## La₂Pd₉In (#123)
ML-r2SCAN results
11 component of the elastic stiffness tensor in Voigt notation: 179 GPa

## Ba₃Bi₂NbO₉ (#164)
ML-r2SCAN results
11 component of the elastic stiffness tensor in Voigt notation: 215 GPa